Values estimated by a neural network for real and hypothetical materials (not first-principles results):

pyridine iodine monochloride (115) [P-1] by ML-r²SCAN => ionisation energy 5.9 eV